Surrogate-model predictions

{"compound": "HfO2", "space_group": "Pca21", "system": "W_Hf-Y_Hf pair", "method": "surrogate HSE06", "binding energy, neutral complex from neutral partners [eV]": 3.15}
{"compound": "4H-SiC", "system": "Sc_Si-Be_i complex", "method": "ML-HSE06", "remark": "shallow levels aren't counted", "+1/-1 ionization level above the VBM [eV]": 2.7}